According to ML-DFT (r2SCAN), CaRh<sub>6</sub>SiMg<sub>3</sub> (No. 187) has a volume-normalized absorption cross section of a small nanosphere in water (400–700 nm) of 17.5 μm²/μm³. At the ML-DFT (r2SCAN) level, SrMgIrAs (No. 36) shows a volume-normalized absorption cross section of a small nanosphere in water (400–700 nm) of 18.3 μm²/μm³.